Output of a DFT surrogate:

We ran an ML model of a learned potential on amorphous Ge<sub>39</sub>Te<sub>26</sub>As<sub>22</sub>Se<sub>13</sub> and found that its specific mass is 5.0 g/cm3.
We ran an ML model of a learned potential on amorphous Si<sub>0.85</sub>Ta<sub>0.15</sub>O<sub>1.46</sub>N<sub>0.41</sub> and found that its specific mass is 3.3 g/cm3.
When amorphous S95Ta5 oxynitride with 23% N is calculated with an ML model of a learned potential, the specific mass is 3.3 g/cm3.
When amorphous S<sub>86</sub>Ga<sub>10</sub>Te<sub>4</sub> is calculated with an ML model of a learned potential, the specific mass is 2.5 g/cm3.
We ran an ML model of a learned potential on amorphous Al<sub>0.91</sub>Y<sub>0.09</sub>O<sub>0.91</sub>N<sub>0.39</sub> and found that its specific mass is 3.3 g/cm3.
We ran an ML model of a learned potential on amorphous MgO-SiO<sub>2</sub>-Al<sub>2</sub>O<sub>3</sub>-TiO<sub>2</sub> (molar ratio 44.9:28.1:12.4:14.6) and found that its specific mass is 2.9 g/cm3.
We ran an ML model of a learned potential on amorphous Ta<sub>2</sub>O<sub>5</sub>-SiO<sub>2</sub>-Y<sub>2</sub>O<sub>3</sub>-TiO<sub>2</sub> (molar ratio 53.2:36.5:5.6:4.8) and found that its specific mass is 5.6 g/cm3.
We ran an ML model of a learned potential on amorphous As14Se74Te12 and found that its specific mass is 4.4 g/cm3.
When amorphous Si<sub>0.54</sub>Al<sub>0.46</sub>O<sub>1.24</sub>N<sub>0.35</sub> is calculated with an ML model of a learned potential, the specific mass is 2.7 g/cm3.
We ran an ML model of a learned potential on amorphous Si70Ti30 oxide and found that its specific mass is 2.5 g/cm3.
We ran an ML model of a learned potential on amorphous Te<sub>47</sub>S<sub>35</sub>Ga<sub>13</sub>Ge<sub>5</sub> and found that its specific mass is 4.6 g/cm3.
When amorphous As18Ga15Se67 is calculated with an ML model of a learned potential, the specific mass is 4.4 g/cm3.
When amorphous Se<sub>40</sub>Ge<sub>32</sub>Si<sub>19</sub>S<sub>9</sub> is calculated with an ML model of a learned potential, the specific mass is 3.7 g/cm3.
When amorphous Al<sub>2</sub>O<sub>3</sub>-Ta<sub>2</sub>O<sub>5</sub> (molar ratio 68:32) is calculated with an ML model of a learned potential, the specific mass is 4.9 g/cm3.
When melt-quenched amorphous Si19.9Al10.3La6.6O58.7N4.4 is calculated with an ML model of a learned potential, the specific mass is 3.3 g/cm3.
When amorphous Se<sub>43</sub>Si<sub>24</sub>S<sub>21</sub>As<sub>12</sub> is calculated with an ML model of a learned potential, the specific mass is 2.9 g/cm3.
When amorphous Ge<sub>41</sub>Te<sub>23</sub>Se<sub>19</sub>Bi<sub>11</sub>Si<sub>6</sub> is calculated with an ML model of a learned potential, the specific mass is 5.0 g/cm3.
We ran an ML model of a learned potential on amorphous Si<sub>89</sub>Te<sub>11</sub> and found that its specific mass is 3.8 g/cm3.
When amorphous Se<sub>52</sub>Ge<sub>27</sub>As<sub>14</sub>Al<sub>7</sub> is calculated with an ML model of a learned potential, the specific mass is 4.3 g/cm3.
We ran an ML model of a learned potential on amorphous La45Si44Y11 oxide and found that its specific mass is 4.7 g/cm3.
When amorphous Ta61Y27Ca12 oxide is calculated with an ML model of a learned potential, the specific mass is 6.1 g/cm3.
When amorphous SiO<sub>2</sub>-MgO (molar ratio 51:49) is calculated with an ML model of a learned potential, the specific mass is 2.6 g/cm3.
When amorphous GeO<sub>2</sub>-Y<sub>2</sub>O<sub>3</sub> (molar ratio 76.5:23.5) is calculated with an ML model of a learned potential, the specific mass is 4.3 g/cm3.
When amorphous Al86Si14 oxide is calculated with an ML model of a learned potential, the specific mass is 2.8 g/cm3.
When amorphous Ta<sub>2</sub>O<sub>5</sub>-SiO<sub>2</sub>-MgO (molar ratio 25:45:30) is calculated with an ML model of a learned potential, the specific mass is 4.8 g/cm3.
When amorphous Si<sub>0.48</sub>Ti<sub>0.41</sub>Y<sub>0.11</sub>O<sub>1.49</sub>N<sub>0.3</sub> is calculated with an ML model of a learned potential, the specific mass is 3.4 g/cm3.
When amorphous Al78Y22 oxide is calculated with an ML model of a learned potential, the specific mass is 3.5 g/cm3.
When amorphous Al40Sc32Si28 oxynitride with 25% N is calculated with an ML model of a learned potential, the specific mass is 3.2 g/cm3.
We ran an ML model of a learned potential on amorphous Si73Mg24Sr3 oxide and found that its specific mass is 2.4 g/cm3.
We ran an ML model of a learned potential on amorphous Sb76Ta24 oxide and found that its specific mass is 5.0 g/cm3.
When amorphous S<sub>54</sub>Sb<sub>27</sub>Se<sub>19</sub> is calculated with an ML model of a learned potential, the specific mass is 3.9 g/cm3.
When amorphous Se<sub>65</sub>As<sub>19</sub>Te<sub>16</sub> is calculated with an ML model of a learned potential, the specific mass is 4.5 g/cm3.